Every entry in this file is a machine-learned estimate of what the listed functional would return, not a calculated or measured result. Some random noise has been added.

The estimated r2SCAN+rVV10 data give the impurity-modified work of separation for zircon-type ZrSiO4(100) covered first with 0.40 ML of Cl and then with Co(0001) (remark: this method failed a lab check: a work of adhesion's change between two substrates) as 0.52 J/m².
Density functional theory with estimated r2SCAN puts the interfacial work of separation for the Sn(100)/B-ended aluminium diboride-type ScB2(11-21) stack with a sheet density of 2.9e14 H atoms per cm² between the layers (remark: not checked against measurements) at 1.40 J/m2.
The value we adopt for the estimated r2SCAN film-substrate work of separation (including relaxation, with the impurity remaining on the surface where it is more stable) of the Ce(001)/Ta2C(01-12) (anti-CdI2 structure) interface with S at an areal density of 6.2 nm^-2 (remark: not checked against measurements) is 2.4 J/m2.
The relaxed separation work (lower of the values for leaving the impurity on the film or on the substrate) obtained with estimated r2SCAN+rVV10 for the Mo(110)/ZrN(110) (rock salt structure) boundary decorated with 9.0 atoms/nm² of H (remark: this method has passed no lab check, and failed one on pairs that react) is 3.1 J/m2.
System: the interface between Rh(111) and Ga2O3(010) (β-gallia structure) containing C impurities at 9.5e14 cm⁻² (remark: not checked against measurements); functional: estimated r2SCAN; impurity-modified work of separation: 1.3 J/m2.
For Zn(0001)/scheelite-type SrMoO4(001) with C impurities at 3.4e14 cm⁻² between film and substrate (remark: this method failed a lab check: a work of adhesion's change between two substrates), estimated r2SCAN+rVV10 gives the relaxed work of adhesion as about 0.5 J/m².
For Au(001)/Pd2Si(11-21) (Fe2P structure) with 4.7e14 N atoms per square centimetre between film and substrate (remark: this method has passed no lab check, and failed one on pairs that react), the work of separation at the estimated r2SCAN+rVV10 level of theory is 1.9 J/m².
As for Cr(110) on VC(001) (rock salt structure) with 1.0e15 Cl atoms per square centimetre trapped beneath the film (remark: this method has passed no lab check, and failed one on pairs that react), the work of separation with estimated r2SCAN+rVV10 comes out at 0.47 J/m².
The estimated r2SCAN prediction for the relaxed work of separation (cost per unit area of detaching the film, with the impurity on the more favourable face) of the Pb(001)/Y2SiO5(001) (X2 oxyorthosilicate structure) junction incorporating 4.1 atoms of F per square nanometre (remark: not checked against measurements) is 1.11 J/m2.
For the relaxed work of separation (cost per unit area of detaching the film, with the impurity on the more favourable face) for Rh(001) deposited over 8.8 F atoms per square nanometre on quartz-type SiO2(0001) (remark: not checked against measurements), the estimated r2SCAN value is 0.0 J/m2.
Next is Pd(001) deposited over C at 13.1 atoms per nm² on polar orthorhombic hafnia-type HfO2(210) (remark: this method failed a lab check: a work of adhesion's change between two substrates), where estimated r2SCAN+rVV10 puts the relaxed work of separation (impurity left on the energetically preferred surface) at 1.42 J/m2.
The estimated r2SCAN functional places the relaxed work of separation for Bi(0001) on YOF(0001) (rhombohedral oxyfluoride structure) with Al at a coverage of 1.71 ML where the two meet (remark: not checked against measurements) at 0.4 J/m2.
The estimated r2SCAN+rVV10 functional places the relaxed work of separation (cost per unit area of detaching the film, with the impurity on the more favourable face) for HfSi(210) (FeB structure) covered first with a sheet density of 1.3e15 Zr atoms per cm² and then with Al3Sc(111) (remark: this method has passed no lab check, and failed one on pairs that react) at about 2.7 J/m².
